A fitted model's guesses for real and hypothetical materials.

[ML-r2SCAN with HSE06's shift] amorphous Hf40Zr25Zn19Ga16 oxide (remark: a learned potential made the glass; this method failed a lab check): predicted Tauc gap = 5.03 eV